Rough figures, taken from calculations and perturbed at random.

The short answer is that the approximate r2SCAN+rVV10 with HSE06 band edges ΔE_v (bottom layer relative to the top layer) for a vertical PtSTe/MoSe2 heterostructure of monolayers (remark: this method failed a lab check: barrier for holes) is about -1.02 eV.
For the cubic CdSe(100)/tetragonal AcOBr(001) heterojunction, approximate r2SCAN+rVV10 with HSE06 band edges gives the ΔE_c (film relative to the substrate) as about -2.03 eV.
For the hydrogen interstitial neighboring nitrogen substituting for oxygen (H_i–N_O) in theta-aluminum oxide, we find the approximate HSE06 hybrid DFT complex binding energy (energy cost of separating the pair) for neutral pair from neutral constituents to be 5.1 eV.
The (0/2-) charge transition level above the VBM obtained with approximate PBE0 for the hydrogen interstitial neighboring interstitial fluorine (H_i–F_i) in calcium fluoride (No. 225) is about 7.45 eV.
Approximate HSE06 hybrid DFT predicts the energy at the top of the highest solute-atom jump for Zr migration by the vacancy mechanism in AlAs (F-43m, zinc-blende, on Al's site, paired with a vacancy of Al, charge -2) to be about 0.59 eV.
Approximate r2SCAN+rVV10 | monolayer α-In2Se3 (tetrahedral In down) on Pt(110) (remark: the sheet didn't stay whole) | W_ad (unrelaxed) | 1.87 J/m^2
